Machine-learning estimates, not calculations

Within ML-r²SCAN+rVV10, the Ir₂Si(001)/PbTe(100) interface (remark: this method failed a lab check: work of separation) is found to have a work of separation (WoS) of 1.7 J m⁻².